## ScAlN2(100) [Pmc2_1] [wurtzite (11-20)] on top of HfSe2(0001) [P-3m1]
ML-r²SCAN+rVV10 with HSE06 band edges results
VBO (ScAlN2 relative to HfSe2): 0.22 eV

## a-Se0.63Si0.17S0.13Ga0.07
ML-HSE06 results
remark: a learned potential made the glass
estimated bandgap energy with band tails omitted: 2.39 eV

## interface between Er5Si3 and Si(100), with segregated Ir
ML-r2SCAN results
specific interface energy γi: 0.18 J/m2

## AuMgAlTe3 [Cm], Te vacancy
ML-DD-RSH-CAM results
remark: further charges may be stable
E(-1/0) - E_VBM: 1.02 eV

## Ba2Ge [Pnma], neutral barium monovacancy, barium-rich environment
ML-r2SCAN results
formation enthalpy: 1.94 eV

## BaCu2P2 [C2/c], (31-3) surface
ML-r2SCAN results
surface energy γ: 0.62 J/m2

## amorphous ZrO2–crystalline AlTc interface
ML-r2SCAN results
remark: a learned potential made the glass
work of separation W_sep without relaxation: 2.59 J/m2

## Co4Ga3Sn [Im-3m], (110) surface
ML-r2SCAN results
surface energy γ: 1.20 J/m2

## SrGa5 [P6/mmm]
ML-r2SCAN results
bulk resistivity at room temperature: 28.4 uOhm cm

## SrTiN2 [Pna2_1], (110) surface
ML-r²SCAN+rVV10 results
valence band maximum below the vacuum level: 2.77 eV

## BaSr2PtBO2N [P4/nmm]
ML-r²SCAN+rVV10 results
estimated VBM–CBM gap: 0.00 eV

## Al0.0625Ga0.9375Sb/In0.625Al0.375As0.5625Sb0.4375 on AlSb(001)
ML-HSE06 + spin-orbit coupling results
remark: this method failed a lab check
VBO (Al0.0625Ga0.9375Sb relative to In0.625Al0.375As0.5625Sb0.4375): 0.41 eV

## Zn3Al13 [Amm2]
ML-r²SCAN+rVV10 results
ΔEf: 0.02 eV per atom

## gadolinium hafnate [Fd-3m], one gadolinium and one hafnium atom with their lattice sites swapped, charge: 0
ML-r2SCAN results
site-exchange energy for two neighboring atoms: 1.70 eV

## CdMn4O5 [I-4]
ML-r²SCAN+U results
shear elastic modulus: 22.9 GPa

## Ba3PuZr2O9 [R3m]
ML-r2SCAN results
high-frequency dielectric constant: 4.52